Properties predicted by machine learning for materials that may not exist (not first-principles results).

We ran ML-r2SCAN on paired C-on-P and P-on-C antisites in Nb₄CP₂ [P6̄2m] (charge: 0) and found that its energy to exchange two nearby atoms is 2.63 eV. We ran ML-r2SCAN with HSE06's shift on amorphous Ta69Ni31 oxide (remark: a learned potential made the glass; this method failed a lab check) and found that its predicted Tauc gap is 4.57 eV. We ran ML-r2SCAN on FrNa₂BeF₈ [P2₁] (remark: without LO-TO splitting) and found that its highest zone-center phonon is 824 cm-1. When RaSiN2 [Cmce] is calculated with ML-r2SCAN, the predicted band gap is 3.18 eV. When the a-SiO₂/a-HfO₂ heterostructure with a ternary oxide interlayer of 75 cation% W and 25 cation% In is calculated with ML-r2SCAN (remark: a learned potential made the glass; this method failed a lab check; the HfO2 is largely crystalline), the threshold shift is -0.209 V. When Ba and Sr on each other's sites in Sr4BaMn2O6S2 [P-4m2] (charge: 0) is calculated with ML-r2SCAN, the energy to exchange two nearby atoms is 0.11 eV. We ran ML-r2SCAN+rVV10 on monoclinic Te₂O₅(100) with a cubic LiCl(100) overlayer (remark: this method failed a lab check) and found that its work of separation is 0.41 J/m². We ran ML-r2SCAN on Cu₅O₄ [P4/mbm] and found that its electronic permittivity is 7.72.